Estimates for ideal, clean interfaces

Fm-3m PbS (100)/P6₃/m Si₃N₄ (10-10)
functional: estimated r2SCAN+rVV10
work of separation: 1.31 J/m²

Fm-3m LiBr(110) on Ia-3 Dy2O3(110)
functional: estimated r2SCAN+rVV10
work of separation: 0.98 J/m²

I4/mmm VNi₃ (001)/Im-3m K (100)
functional: estimated r2SCAN+rVV10
work of separation: 0.91 J/m²

P6₃/mmc Sr (10-11)/Pm-3m MgPd (110)
functional: estimated r2SCAN+rVV10
work of separation: 1.51 J/m²